Estimates, from a fitted model

Each compound, then its ML-estimated bulk modulus [GPa]
PdBr4 = 15
HfMnO<sub>4</sub> = 210
Al<sub>0.55</sub>Pt<sub>3.45</sub> = 270
MnPdO3 = 160
H<sub>4</sub>As<sub>4</sub>BrClO<sub>6</sub> = 20
YTi<sub>0.7</sub>V<sub>0.3</sub>O<sub>3</sub> = 170
Mg<sub>4</sub>CrInO<sub>7</sub> (P6<sub>3</sub>/mmc) = 160
SbS = 27